Values estimated by a neural network for possibly hypothetical materials (not first-principles results)

ML-r2SCAN run on amorphous 73.9ZrO2·8.7Nb2O5·17.4HfO2 (remark: a learned potential made the glass) finished: zero-frequency dielectric constant = 23
ML-HSE06 run on a-Ge34Te50S16 (remark: a learned potential made the glass) finished: predicted band gap E_g excluding band-tail states = 1.4 eV
ML-r2SCAN run on Al1 La2 Pd6 (space group Cmm2, orthorhombic), neutral vacant aluminum site (Va(Al)), in the aluminum-rich limit finished: energy of formation = 2.5 eV
ML-r2SCAN+U run on Ir1 Mn4 Mo1 O12 (space group Pm, monoclinic) finished: plasma energy ħω_p = 0.9 eV
ML-HSE06 with spin–orbit coupling run on GaP/Ga0.25In0.75As heterostructure, (001) orientation, at the in-plane lattice constant of Ga0.75Al0.25Sb (remark: this method failed a lab check) finished: valence-band offset (GaP minus In0.75Ga0.25As) = 0.1 eV
ML-HSE06 run on Mg2 Sb2 Sr1 (space group P-3m1, trigonal), (10-11)-oriented surface, from the bulk band edges finished: ionisation energy = 4.0 eV
ML-HSE06 with spin–orbit coupling run on In0.6875Al0.3125As0.375P0.625/Ga0.375In0.625P heterostructure, (110) orientation, at the in-plane lattice constant of Si0.5Ge0.5 (remark: this method failed a lab check) finished: valence-band offset (In0.6875Al0.3125As0.375P0.625 minus In0.625Ga0.375P) = 0.2 eV
ML-r2SCAN run on Ge1 Sc1 Zn11 (space group C2/m, monoclinic) finished: plasma energy ħω_p = 5.3 eV
ML-r2SCAN with HSE06 band edges run on SiGe(110)/Cr3Si interface (remark: this method failed a lab check) finished: Schottky barrier to the conduction band = 0.6 eV
ML-r2SCAN run on ScC6Al (space group P63mc) finished: static dielectric constant = 10
ML-r2SCAN run on Bi3 Mg4 Pb1 (space group I4/mcm, tetragonal), (001)-oriented surface finished: WF = 4.2 eV
ML-r2SCAN run on Bi1 O6 Sb1 Sr2 (space group P21/c, monoclinic) finished: static dielectric constant = 26
ML-r2SCAN+rVV10 run on Ag1 I4 Lu1 O12 (space group P-1, triclinic) finished: effective mass of electrons = 1.8 m0
ML-r2SCAN run on GeAl2S4 (space group Fd-3m), Ge and Al on each other's sites, charge: 0 finished: energy required to interchange two atoms on nearby lattice sites = 0.8 eV
ML-r2SCAN run on O7 Pa2 Po1 (space group R-3m, rhombohedral), (01-12)-oriented surface, from the bulk band edges finished: ionisation energy = 6.4 eV
ML-HSE06 run on Ba3 In1 S6 Sm1 (space group R-3c, rhombohedral) finished: high-frequency dielectric constant = 5.2